At the ML-r2SCAN+rVV10 level, amorphous SiBaOx (Si:Ba = 96:4) (remark: a learned potential made the glass) shows an energy of formation ΔEf of -3.00 eV/atom.
At the ML-r2SCAN+rVV10 level, amorphous As–Se–S (30 at.% As, 17 at.% Se and 53 at.% S) (remark: a learned potential made the glass) shows an energy of formation ΔEf of -0.01 eV/atom.
According to ML-r2SCAN+rVV10, amorphous TaBiTiLaOx (Ta:Bi:Ti:La = 44:33:14:9) (remark: a learned potential made the glass) has an energy of formation ΔEf of -2.70 eV/atom.
According to ML-r2SCAN+rVV10, amorphous N57Si43 at 2.854 g/cm³ (remark: a learned potential made the glass) has an energy of formation ΔEf of -1.01 eV/atom.
According to ML-r2SCAN+rVV10, amorphous Pb–Te–S (36 at.% Pb, 52 at.% Te and 12 at.% S) (remark: a learned potential made the glass) has an energy of formation ΔEf of -0.21 eV/atom.
According to ML-r2SCAN+rVV10, amorphous Si-Ca-Y-O-N (cation ratio Si:Ca:Y = 47:45:8, N/(N+O) = 0.47) (remark: a learned potential made the glass) has an energy of formation ΔEf of -2.35 eV/atom.
According to ML-DFT (r2SCAN), Co–Sc–B glass (88 at.% Co, 6 at.% Sc and 6 at.% B) (remark: a learned potential made the glass) has an energy of formation ΔEf of 0.05 eV/atom.
At the ML-r2SCAN+rVV10 level, amorphous AlZrTiOx (Al:Zr:Ti = 65:29:6) (remark: a learned potential made the glass) shows an energy of formation ΔEf of -3.36 eV/atom.
At the ML-r2SCAN+rVV10 level, amorphous SiNbLiKOx (Si:Nb:Li:K = 67:12:11:10) (remark: a learned potential made the glass) shows an energy of formation ΔEf of -2.90 eV/atom.
According to ML-DFT (r2SCAN), Fe–B glass (84 at.% Fe and 16 at.% B) (remark: a learned potential made the glass) has an energy of formation ΔEf of 0.06 eV/atom.
At the ML-r2SCAN+rVV10 level, amorphous Al72Ge28 oxynitride with 47% N (remark: a learned potential made the glass) shows an energy of formation ΔEf of -1.93 eV/atom.
According to ML-r2SCAN+rVV10, amorphous SiKMgOx (Si:K:Mg = 60:31:9) (remark: a learned potential made the glass) has an energy of formation ΔEf of -2.85 eV/atom.
At the ML-r2SCAN+rVV10 level, amorphous SiYOx (Si:Y = 73:27) (remark: a learned potential made the glass) shows an energy of formation ΔEf of -3.20 eV/atom.
At the ML-DFT (r2SCAN) level, amorphous Co53B29Hf15Sc3 (remark: a learned potential made the glass) shows an energy of formation ΔEf of -0.21 eV/atom.
At the ML-r2SCAN+rVV10 level, amorphous W-Ta-O-N (cation ratio W:Ta = 94:6, N/(N+O) = 0.5) (remark: a learned potential made the glass) shows an energy of formation ΔEf of -1.41 eV/atom.
According to ML-r2SCAN+rVV10, amorphous Zr-Ti-O-N (cation ratio Zr:Ti = 87:13, N/(N+O) = 0.1) (remark: a learned potential made the glass) has an energy of formation ΔEf of -3.40 eV/atom.
According to ML-r2SCAN+rVV10, amorphous PLaOx (P:La = 51:49) (remark: a learned potential made the glass) has an energy of formation ΔEf of -3.18 eV/atom.
At the ML-r2SCAN+rVV10 level, amorphous Ge–Se–S (8 at.% Ge, 53 at.% Se and 39 at.% S) (remark: a learned potential made the glass) shows an energy of formation ΔEf of 0.04 eV/atom.
At the ML-r2SCAN+rVV10 level, amorphous germanium silicon oxide (Si/(Ge+Si) = 0.29) (remark: a learned potential made the glass) shows an energy of formation ΔEf of -2.08 eV/atom.
At the ML-r2SCAN+rVV10 level, amorphous AlYSiOx (Al:Y:Si = 77:16:7) (remark: a learned potential made the glass) shows an energy of formation ΔEf of -3.32 eV/atom.
According to ML-r2SCAN+rVV10, amorphous Si87Mg7Al6 oxide (remark: a learned potential made the glass) has an energy of formation ΔEf of -2.98 eV/atom.
At the ML-r2SCAN+rVV10 level, amorphous Zr-Y-Si-O-N (cation ratio Zr:Y:Si = 55:35:10, N/(N+O) = 0.36) (remark: a learned potential made the glass) shows an energy of formation ΔEf of -2.92 eV/atom.
At the ML-r2SCAN+rVV10 level, amorphous S58Sn32Ga10 oxide (remark: a learned potential made the glass) shows an energy of formation ΔEf of -1.80 eV/atom.
At the ML-DFT (r2SCAN) level, amorphous Fe–Ni–Hf–B (24 at.% Fe, 20 at.% Ni, 6 at.% Hf and 50 at.% B) (remark: a learned potential made the glass) shows an energy of formation ΔEf of -0.13 eV/atom.